Estimates for ideal, clean interfaces

compound	theory	remark	work of separation per unit area [J/m²]
hexagonal zinc(0001)/4H-CdBr₂(0001) [4H polytype] interface	ML-r2SCAN+rVV10	this method failed a lab check: work of separation	0.28
tetragonal barium hydride iodide (001)/hexagonal tungsten diselenide (0001) interface	ML-r2SCAN+rVV10	-	0.18
P63/mmc C(0001) on I4/mmm Y2BiO2(001)	ML-r2SCAN+rVV10	-	1.29
bcc niobium(110)/cubic LaMg₂(111) interface	ML-r2SCAN+rVV10	-	2.56